Estimates from a network trained on simulations for known or invented materials:

crystal, space group, functional, remark, result
non-crystalline Si0.52P0.29Y0.19O2.05, -, ML-r²SCAN, a learned potential made the glass, static dielectric constant 5.80
tetragonal barium tritelluride (101)/hexagonal tungsten diselenide (0001) interface, -, ML-r2SCAN+rVV10, this method failed a lab check, work of separation 0.28 J m⁻²
GaAs1−xSbx (x = 0.5)/GaAs1−xPx (x = 0.4375) on a (001) GaAs substrate, -, ML-HSE06 + spin-orbit coupling, this method failed a lab check, VBM of GaAs0.5Sb0.5 relative to GaAs0.5625P0.4375 0.77 eV
molybdenum disilicide (110)/bismuth telluride monolayer, -, ML-r2SCAN+rVV10, -, unrelaxed W_sep 1.14 J m⁻²
P63/mmc C(0001) on P2/c LuTaO4(010), -, ML-r2SCAN+rVV10 with HSE06 band edges, this method failed a lab check, n-SBH 1.36 eV
PbInNpCl6, "P-31c, no. 163", ML-r2SCAN+rVV10, -, mh* 9.2 m₀
Cs8K8Pb15TcCl48, "P1, no. 1", ML-r2SCAN+rVV10, -, mh* 5.6 m₀
Al0.25In0.75P0.0625Sb0.9375/zinc selenide on a (001) Zn0.875Cd0.125Se substrate, -, ML-HSE06 + spin-orbit coupling, this method failed a lab check, VBM of Al0.25In0.75P0.0625Sb0.9375 relative to ZnSe 2.03 eV